Predictions of a model fitted to DFT.

ML-r²SCAN gives Ni4Mg8Ra (space group I4/mmm) a density of states at the Fermi energy of 0.53 per eV per atom. ML-r²SCAN predicts that copper germanium telluride (Cu2GeTe3) (space group Cc) has a density of states at the Fermi energy of 0.07 per eV per atom. ML-r2SCAN+rVV10 gives Pb9CsB12S6 (space group P-3m1) a density of states at the Fermi energy of 0.11 per eV per atom. ML-r²SCAN predicts that Mo14WZr (space group Cmmm) has a density of states at the Fermi energy of 0.50 per eV per atom.